Output of a DFT surrogate for known or invented materials (not first-principles results).

At the ML-r²SCAN+U level, Mg2LaCoMnO7 (Cm) (remark: without LO-TO splitting) shows an ω_max(Γ) of 689 cm-1. According to ML-r²SCAN+rVV10, NaCdGaTe3 (Cm, monoclinic) has an electron effective mass m* of 0.162 m0. At the ML-HSEsol level, B8As9Rh3S8 (C222, orthorhombic) shows a high-frequency dielectric constant of 10.2. At the ML-hybrid DFT (HSE06) level, the Ca2MgF6 (0001) surface (P-3m1, trigonal) (from the bulk band edges) shows a valence band maximum below the vacuum level of 9.92 eV. At the ML-DFT (r2SCAN) level, Fe5Sb4As6 (P-62m, hexagonal) (remark: without LO-TO splitting) shows an ω_max(Γ) of 285 cm-1. At the ML-r²SCAN+rVV10 level, Re(0001) on a FeB-structured TiSi(001) substrate (remark: this method failed a lab check) shows an interfacial work of separation of 4.14 J/m2. At the ML-DFT (r2SCAN) level, the crystalline Ta3AlN4/a-HfSiO4 interface, with 7 O/nm² at the interface (remark: a learned potential made the glass; this method failed a lab check) shows an eWF of 4.95 eV. According to ML-r²SCAN+rVV10, melt-quenched amorphous Si0.54Y0.27B0.11Al0.08O1.18N0.393 (remark: a learned potential made the glass) has a density (d) of 3.39 g/cc. At the ML-DFT (r2SCAN) level, Hf5In2C3 (R-3m, rhombohedral) shows a resistivity ρ at 300 K of 15.1 micro-ohm cm. At the ML-HSE06 + spin-orbit coupling level, the SiGe (Ge fraction 0.3125)/AlAs heterojunction on Si(001) (remark: this method failed a lab check) shows a conduction band offset ΔE_c (positive if lower in Si0.6875Ge0.3125) of 0.03 eV. At the ML-DFT (r2SCAN) level, Hf7NbC8 (Fm-3m, cubic) shows a predicted E_g of 0.00 eV. At the ML-DFT (r2SCAN) level, Ni2GaGeSi2 (R3m, rhombohedral) shows a formation energy from the elements of -0.32 eV per atom. According to ML-DFT (r2SCAN), CaNiPd (Imma, orthorhombic) has a shear modulus of 42.6 GPa. According to ML-HSE06 + spin-orbit coupling, the In0.25Ga0.75As0.3125P0.6875/GaAs heterojunction on AlAs(001) (remark: this method failed a lab check) has a valence band offset ΔE_v (positive if lower in GaAs) of -0.25 eV. According to ML-DFT (r2SCAN), Y5Cu2Au2 (P-1, triclinic) has a predicted E_g of 0.00 eV. According to ML-r²SCAN+rVV10 with HSE06 band edges, Fm-3m Pt(100) on P63/m LaBr3(10-11) (remark: this method failed a lab check) has an E_c − E_F at the interface of 2.04 eV. At the ML-DFT (r2SCAN) level, the Lu5Co3S (0001) surface (P6_3/mcm, hexagonal) shows a WF of 3.43 eV. According to ML-r²SCAN+rVV10, amorphous Hf70Si13Mg11Zr6 oxide (remark: a learned potential made the glass) has a density (d) of 7.85 g/cc. At the ML-DFT (r2SCAN) level, Fe12RhGe3 (Pm-3m, cubic) shows a bulk modulus B_0 of 166 GPa. According to ML-DFT (r2SCAN), La2Zn2InNi5Ag (P-3m1, trigonal) has an intraband plasma frequency of 3.96 eV. At the ML-PBE0 level, GeO(SO4) (C2/c, monoclinic) shows a high-frequency dielectric constant of 2.80. According to ML-r²SCAN+U, the LaFeF6 (11-20) surface (R-3, rhombohedral) (from the bulk band edges) has a valence band maximum below the vacuum level of 9.58 eV. According to ML-DFT (r2SCAN), crystalline InN on amorphous HfSiO4 with 7 O/nm² between them (remark: a learned potential made the glass; this method failed a lab check) has an eWF of 5.20 eV. At the ML-hybrid DFT (HSE06) level, Pb3Sb8O15 (C2/c, monoclinic) shows a predicted E_g of 3.46 eV. At the ML-HSE06 + spin-orbit coupling level, the MgZnO (Mg fraction 0.25)/MgZnO (Mg fraction 0.0625) heterojunction on Mg0.1875Zn0.8125O(0001) (remark: this method failed a lab check) shows a valence band offset ΔE_v (positive if lower in Mg0.0625Zn0.9375O) of -0.16 eV. According to ML-DFT (r2SCAN), HfMn2SiPt5Au3 (P-1) has a predicted E_g of 0.00 eV. At the ML-DFT (r2SCAN) level, the interface between LaPt2 and AlAs(001) shows an interfacial energy σ of 0.23 J/m2. According to ML-r²SCAN+rVV10 with HSE06 band edges, P-43m Cu3NbS4(110)/Fm-3m ThO2(110) has a valence band offset ΔE_v (positive if lower in ThO2) of 1.58 eV. According to ML-hybrid DFT (HSE06), Ca10As3P2Au5 (P2_1/m, monoclinic) has a predicted E_g of 0.82 eV. According to ML-DFT (r2SCAN), Hf2TiAg2Pd2O11 (P-1, triclinic) (remark: without LO-TO splitting) has an ω_max(Γ) of 730 cm-1. According to ML-DFT (r2SCAN), the interface between MoRh3 and AlN(10-10) has an interfacial energy σ of 2.60 J/m2. According to ML-DFT (r2SCAN), amorphous Sb18Ge24Te49Se9 (remark: a learned potential made the glass) has a static dielectric constant of 35.9.